bcc W, dilute Fe dopant by ML-r²SCAN -> solution energy relative to the elemental solute 0.96 eV